A: Mn4Sb3 has an ML-estimated melting point of 1500 kelvins.

ScV6Ga6, ML-estimated melting point: 1306 K (RT)

Working with NaNdO2? Remember its ML-estimated melting temperature T_m is 2500 K.

Per our discussion, Cs4Mg2BiCl11 has an ML-estimated melting temperature T_m of 980 K.